Estimates, from a fitted model

Each compound, then its ML-estimated average volume per atom [Å³]
HoCdTe₂BrO₆ 17.1
Cs₁₃OsO₆ 35
SnH6SeI2NF2 (P-1) 17.5
TeO₂F₂ 14.0
K₄Nb₂Bi₁₁ 33
ZrH₇ON₄F₅ (Pnma, no. 62) 9.8
SnSe6O13 (R-3) 14.7
K₃Bi₂Nb₃O₁₂ 14.9
LuSn2Ni 21
Ti₃AuO 14.1
RbSn₀.₉₇Ge₀.₀₃Br₃ (Pm-3m, no. 221) 38
H2C7BrClOF4 13.4
C₂Cd₂ClH₃N₄S 13.9
SbH₇C₄S₂O₂ 12.3
Re₂PdS₄ (Fdd2, no. 43) 17.8
Co₁.₈₈Ni₀.₁₂VGa 12.1
BaCu₂Ni₂ 17.9
Cs₃Gd(AsO₄)₂ 19.3
Na3Y2B3O9 12.0
Ba₃GdRhO₆ (R-3c, no. 167) 16.2
GdCoSb2 22
Ti₈Si₄N 14.6
KMgAsO₄ (Pnma, no. 62) 14.7
V2Sr2MnO8 14.5
Na₂Mn₃B₂SO₉ 11.6
KSiB₃O₇ 11.3
YH₆N₂Cl₃ 13.7
Dy₃Si₃S₁₀F 21
AgTm₆S₄Cl₆O₈ 18.5
As₂AuSi₃ 20
HfTi₂C (Cmmm, no. 65) 15.3
RbSrFeF6 16.3